Surrogate-model predictions

{"compound": "Ca(100) on a VP(10-10) substrate", "method": "surrogate r2SCAN+rVV10", "work of separation [J/m²]": 2}
{"compound": "Cu3Ge(001) on a CuInO2(11-20) substrate", "method": "surrogate r2SCAN+rVV10", "remark": "this method failed a lab check: work of separation", "work of separation [J/m²]": 1.4}
{"compound": "PrHg(100) on a SiGe(110) substrate", "method": "surrogate r2SCAN+rVV10", "remark": "this method failed a lab check: work of separation", "work of separation [J/m²]": 2.7}
{"compound": "TiAl(110) on a Ca2PI(10-14) substrate", "method": "surrogate r2SCAN+rVV10", "remark": "this method failed a lab check: work of separation", "work of separation [J/m²]": 0.9}